Estimates, from a fitted model

For each compound: ML-estimated energy gap [eV]; ML-estimated volume per atom [Å³]; ML-estimated formation enthalpy [eV/atom]; ML-estimated Debye temperature Θ_D [K]
Si0.92Ge0.08H4 | 8.43, 13.0, 0.04, 245
Na2Mn(SO4)2 | 5.93, 12.4, -2.0, 421
TaO2H | 3.38, 9.4, -2.0, 407
Bi3PO7 (P-1) | 3.22, 14.6, -1.7, 263
KLi10Al2BiS10 | 2.74, 18.9, -1.4, 336
ScAgS1.8Se0.2 | 1.86, 19.9, -1.4, 266
Li2TiSeO6 | 3.62, 10.4, -2.1, 571
Cd6Co25S27 | 0.71, 16.3, -0.50, 328
K2Ag3Sb3Se6.72S0.28 | 1.62, 28, -0.46, 149
DyFeS3 (Pnma) | 0.77, 19.1, -1.5, 309
Cs2SnBr4Cl2 | 3.35, 34, -1.6, 118
In1.9Sn0.1O3 | 3.67, 12.8, -1.9, 418
Ho3Mg0.5Si0.94Ge0.06Se7 | 2.00, 23, -1.6, 239
CdIn8Se13 | 1.61, 28, -0.64, 183
Sr2Te2Se3Sb2 | 0.91, 31, -1.0, 193
NiSn2(CN)6 | 3.60, 16.7, 0.30, 247